Estimates, from a fitted model

compound | ML-estimated elastic constant C13 [GPa]
Ta5SiB2: 155
Ni3B2: 188
CoCuF6: 30.8
CoGe2: 83
Ta0.9Sc0.1Ge1.97 (No. 191): 75
RbSrI3: 7.3
ZrPb2: 59
Zr5V2Ge4: 72
TlInO3: 118
SnB3: 65
PdFe2: 138
AgGaTeSe: 45.1
LaKFe6Si3S14: 28.8
SrBi: 15.5
GaO: 61
InBi2AsO7: 53